Surrogate-model predictions for possibly hypothetical materials:

Q: What does ML-r2SCAN+rVV10 with HSE06 band edges give for the YB<sub>4</sub>(110) (P4/mbm)/Sr<sub>3</sub>GaN<sub>3</sub>(0001) (P6<sub>3</sub>/m) interface (remark: this method failed a lab check)?
A: The E<sub>c</sub> − E<sub>F</sub> at the interface is -0.40 eV.